Within ML-HSE06, Mo11TeO36 (space group P4mm) is found to have a predicted energy gap of 1.8 eV. TlSbSe2 (space group Pc) was studied in ML-DD-RSH-CAM with spin-orbit coupling, where its predicted energy gap equals 0.9 eV. Within ML-HSE06 with spin-orbit coupling, Ca4SbSe3 (space group Immm) is found to have a predicted energy gap of 0.1 eV. Within ML-HSE06, BaRa2HfScSe7 (space group C2) is found to have a predicted energy gap of 0.0 eV. Within ML-HSE06, In5AsP4 (space group Cmc21) is found to have a predicted energy gap of 1.3 eV. Within ML-HSE06, Y4Te2SeS (space group P2/m) is found to have a predicted energy gap of 0.0 eV. Within ML-G0W0 with spin-orbit coupling, Fr7K3La3YbCl21 (space group P-4) is found to have a predicted energy gap of 2.9 eV. Within ML-HSE06, Sr2GdReO6 (space group Fm-3m) is found to have a predicted energy gap of 0.3 eV. Within ML-HSE06, CaHfTeO6 (space group P312) is found to have a predicted energy gap of 4.7 eV. Within ML-G0W0 with spin-orbit coupling, Ag2CuCl4 (space group Cmce) is found to have a predicted energy gap of 2.1 eV. Cu3AlGeS5 (space group Cc) was studied in ML-HSE06, where its predicted energy gap equals 1.5 eV. PrNiF5 (space group C2/c) was studied in ML-HSE06 (remark: 4f levels left out), where its predicted energy gap equals 6.3 eV. Within ML-HSE06, Mn(SO4)(OH) (space group C2/c) is found to have a predicted energy gap of 3.0 eV. Al5In3Te8P8 (space group P21) was studied in ML-GW (G0W0@r²SCAN), where its predicted energy gap equals 1.7 eV. Within ML-HSE06, RbSbTeO6 (space group Imma) is found to have a predicted energy gap of 2.9 eV. Within ML-HSE06, BaSn2N2 (space group I41/amd) is found to have a predicted energy gap of 1.2 eV. SrBiO3 (space group P21/c) was studied in ML-GW (G0W0@r²SCAN), where its predicted energy gap equals 1.3 eV. Within ML-HSE06, BaEu3Ni2H8 (space group P-1) is found to have a predicted energy gap of 1.1 eV. Within ML-HSE06, Ta2WTe4S2 (space group P3m1) is found to have a predicted energy gap of 0.0 eV. Within ML-HSE06, LaMgSiPS6 (space group I-4m2) is found to have a predicted energy gap of 3.0 eV. Rb7Cu6Ag2Hg4Cl30 (space group P2/m) was studied in ML-HSE06, where its predicted energy gap equals 0.7 eV. GaSbSeTe2 (space group Cmc21) was studied in ML-DD-r²SCANH with spin-orbit coupling, where its predicted energy gap equals 0.9 eV. Within ML-HSE06, AlInFe2Se3S3 (space group P-1) is found to have a predicted energy gap of 1.8 eV. SnGeBCS2 (space group P-1) was studied in ML-QSGW, where its predicted energy gap equals 1.4 eV.